Estimates, from a fitted model

Columns: ML-estimated room-temperature thermal conductivity [W/(m K)]; ML-estimated Debye temperature [K]
Al1 P3 Sr3: 1.64, 312
Cu1 Gd1 O1 Se1: 2.04, 266
Ag2 Se4 Sn1 Sr1: 0.494, 164
Ge2 Rb1 Sb5 Zn3: 1.43, 202
Ga1 O1: 20.1, 375
Mg₀.₆Tm₀.₀₀₁Mo₁.₃₉₉O₄: 4.91, 509
Cr2 I1 Nd1 O4: 2.78, 347
hexagonal As2 Fe5 (#185): 4.15, 321
Ag5 Rb1 Te3: 0.193, 136
ONiSn: 15.5, 303
TiRuAs: 5.6, 340
Ce1 Os4 P12 Pt1 Ta1: 5.2, 422
Gd1 Rb1 Te2: 1.38, 170
CuCr0.85Sn1.15S4: 1.26, 300
HgS₀.₆₉Se₀.₃₁: 0.76, 155
Cu₃NbS₃.₆₄Se₀.₃₆: 3.04, 289